Estimated by a model fitted to DFT

Task: estimate the ML-r²SCAN+rVV10 result for a hexagonal Zr(10-10)/rhombohedral AgScO₂(01-12) junction (remark: this method failed a lab check: work of separation).
Answer: work of separation W_sep 3.13 J m-2

Q: What does ML-r²SCAN+rVV10 give for a cubic antiperovskite Ca₃PN(100)/cubic BaSe(100) junction?
A: The work of separation W_sep is 0.77 J m-2.

Q: What does ML-r²SCAN+rVV10 give for a hexagonal Ru(10-10)/C40 TaGe₂(10-11) junction?
A: The work of separation W_sep is 4.13 J m-2.

Task: estimate the ML-r²SCAN+rVV10 result for a cubic YIr₂(100)/orthorhombic TiSi(001) junction.
Answer: work of separation W_sep 3.68 J m-2

Task: estimate the ML-r²SCAN+rVV10 result for a hexagonal La(0001)/hexagonal Nb₂AlC(0001) junction.
Answer: work of separation W_sep 3.08 J m-2

Task: estimate the ML-r²SCAN+rVV10 result for Im-3m Na(111) on R-3m Th3N4(0001) (remark: this method failed a lab check: work of separation).
Answer: work of separation W_sep 0.6 J m-2

Task: estimate the ML-r²SCAN+rVV10 result for a cubic DyH₂(111)/rhombohedral ScCl₃(0001) junction (remark: this method failed a lab check: work of separation).
Answer: work of separation W_sep 0.47 J m-2

Q: What does ML-r²SCAN+rVV10 give for a trigonal Mg₄Ta₂O₉(0001)/β-TeO₃(10-11) junction?
A: The work of separation W_sep is 1.48 J m-2.

Task: estimate the ML-r²SCAN+rVV10 result for Fm-3m TiC(100) on R-3m KPrS2(10-14) (remark: this method failed a lab check: work of separation).
Answer: work of separation W_sep 0.7 J m-2

Q: What does ML-r²SCAN+rVV10 give for I4/mmm Gd2BiO2(001) on I4/mmm MoSi2(110)?
A: The work of separation W_sep is 2.7 J m-2.

Q: What does ML-r²SCAN+rVV10 give for a tetragonal SrO₂(001)/orthorhombic Ag₃PSe₄(110) junction?
A: The work of separation W_sep is 0.32 J m-2.

Task: estimate the ML-r²SCAN+rVV10 result for a tetragonal Sr₃Ti₂O₇(001)/ilmenite-type CaSnO₃(10-14) junction.
Answer: work of separation W_sep 0.8 J m-2

Q: What does ML-r²SCAN+rVV10 give for a cubic NdSe(100)/cubic TiN(100) junction?
A: The work of separation W_sep is 1.17 J m-2.

Task: estimate the ML-r²SCAN+rVV10 result for a tetragonal Ti₅Si₄(101)/hexagonal TiSe(10-10) junction.
Answer: work of separation W_sep 2.21 J m-2

Q: What does ML-r²SCAN+rVV10 give for a bcc K(111)/cubic LiZn(111) junction?
A: The work of separation W_sep is 0.5 J m-2.

Task: estimate the ML-r²SCAN+rVV10 result for Fm-3m ThGe(100) on P-3m1 Er2O2Se(01-11) (remark: this method failed a lab check: work of separation).
Answer: work of separation W_sep 1.1 J m-2

Q: What does ML-r²SCAN+rVV10 give for a hexagonal Pd₂Si(0001)/rhombohedral Al₄C₃(0001) junction (remark: this method failed a lab check: work of separation)?
A: The work of separation W_sep is 2.01 J m-2.

Q: What does ML-r²SCAN+rVV10 give for a cubic SrTl(100)/trigonal Pr₂O₂Se(01-11) junction (remark: this method failed a lab check: work of separation)?
A: The work of separation W_sep is 0.91 J m-2.

Task: estimate the ML-r²SCAN+rVV10 result for Pnma ZrGe(010) on P63/mmc Ru(10-10).
Answer: work of separation W_sep 4.15 J m-2

Q: What does ML-r²SCAN+rVV10 give for a B2 TiRe(111)/tetragonal Sn(100) junction?
A: The work of separation W_sep is 3.37 J m-2.

Task: estimate the ML-r²SCAN+rVV10 result for a MAX-phase Ti₂GaN(0001)/hexagonal K₃Sb(0001) junction (remark: this method failed a lab check: work of separation).
Answer: work of separation W_sep 0.84 J m-2

Q: What does ML-r²SCAN+rVV10 give for a hexagonal PdTe(0001)/monoclinic CuAl(001) junction?
A: The work of separation W_sep is 2.89 J m-2.

Q: What does ML-r²SCAN+rVV10 give for a hcp Er(10-10)/cubic Si(111) junction (remark: this method failed a lab check: work of separation)?
A: The work of separation W_sep is 3.19 J m-2.

Q: What does ML-r²SCAN+rVV10 give for I4/mcm Zr2Si(001) on P4/nmm AgLaOS(001) (remark: this method failed a lab check: work of separation)?
A: The work of separation W_sep is 2.47 J m-2.